{"compound": "NbVCrMo3O15", "space_group": "P-421m", "method": "ML-r2SCAN+U", "E(VB) − E(VB−1) in the spin channel of the valence-band maximum [eV]": 0.016}
{"compound": "SrPu2ZnNiF12", "space_group": "P-1", "method": "ML-r2SCAN+U", "E(VB) − E(VB−1) in the spin channel of the valence-band maximum [eV]": 0.011}
{"compound": "CoV4O12 (cobalt vanadium oxide)", "space_group": "P-1", "method": "ML-r2SCAN+U", "E(VB) − E(VB−1) in the spin channel of the valence-band maximum [eV]": 0.067}
{"compound": "ScCrO2Cl2", "space_group": "Pmm2", "method": "ML-r2SCAN+U+rVV10", "E(VB) − E(VB−1) in the spin channel of the valence-band maximum [eV]": 0.231}